Na3LiHf2O6 (101) (space group C2/m, No. 12), from the bulk band edges
functional: ML-HSE06 hybrid DFT
CBM depth below vacuum: -0.11 eV

Ba3Ga2As4 (space group C2/c), (100) surface, from the bulk band edges
functional: ML-r2SCAN meta-GGA
CBM depth below vacuum: 2.07 eV

GaGeS3 (0001) (space group P-31m, No. 162), from the bulk band edges
functional: ML-r²SCAN+rVV10
CBM depth below vacuum: 4.86 eV

TiFe2Co2O6 (131) (space group Ama2, No. 40), from the bulk band edges
functional: ML-r2SCAN meta-GGA
CBM depth below vacuum: 3.37 eV